These calculated values have been blurred a little, so none is exact

Mn on Ga's site next to S on N's site in wurtzite GaN was studied in approximate HSE06, where its binding energy for all-neutral constituents equals 2.31 eV.
The S-on-C substitution and the O_C substitutional defect on neighbouring sites in 4H-SiC was studied in approximate HSE06, where its complex binding energy for total charge +2 equals 1.31 eV.
Yttrium on the hafnium site beside tantalum in place of one hafnium atom in polar orthorhombic HfO2 was studied in approximate HSE06 (remark: some electrons of Ta_Hf–Y_Hf(-3) may be the host's own), where its association energy for Ta_Hf(-2) + Y_Hf(-1) → Ta_Hf–Y_Hf(-3) equals 0.27 eV.